Estimates, from a fitted model

Columns: ML-estimated Debye characteristic temperature [kelvins]; ML-estimated total thermal conductivity [W/(m K)]; ML-estimated Young's modulus [GPa]; ML-estimated volume per atom [Å³]; ML-estimated polycrystalline bulk modulus [GPa]
HoInPd2: 230 27.4 100 18.8 111
Be13Ca: 1100 55 220 9.9 100
Nb0.8Hf0.2: 230 20.9 80 18.8 153
Sm1.92Ce0.08Ni1.93Cd: 220 13.8 77 21 70
Ca6ZrO8: 580 4.62 180 14.1 108
Tb2FeCuSb2Pd2: 220 7.5 90 19.0 102
Ni2AlC: 450 25.6 190 10.3 173
HfTiSbS6: 250 1.99 55 22 37.1
SrAuSn2: 190 15.4 59 27 57
Bi1.71In0.29Ni: 170 12.6 70 23 64
RbAlC: 370 9.7 90 20 52
Si0.92Ga0.08: 550 19.3 130 20 88
AlPd3: 330 44.2 170 14.3 173
VSeLa: 250 3.59 90 22 74
LiIn1.7IrCd0.3: 240 36.9 110 17.1 111
Sr2Fe3As2O2: 290 2.94 120 16.6 77
Hf0.5Zr0.5: 240 24.1 120 23 100
Al4Pd7P6: 290 17.7 130 14.9 130
NdIr2In2: 200 20.4 100 21 125
Pb0.3Ge0.7Se0.2Te0.8: 180 0.61 40 28 34.6
Hf0.1Ta0.9: 250 32.3 180 18.6 184
PdV (Pmma): 390 25.8 230 14.0 192
Pr3Cu6Sb5: 250 16.9 90 21 80
Na(NiSe)2: 230 4.83 52 18.2 47.5
HfPt3P: 240 8.3 190 15.7 218
K0.285Cs0.665Ni1.86Se2: 170 2.25 37 23 31.6
LuMn4P2: 400 4.18 190 13.8 115
KFe0.5Pd0.5As: 200 2.00 42 25 31.7
Ba2TmCu3O6: 340 3.09 130 14.5 91
Mg0.06Pd0.94: 280 53 130 14.9 181
LaTe2S: 190 24.0 62 28 49.0
ErTm2Ge: 220 5.6 90 26 63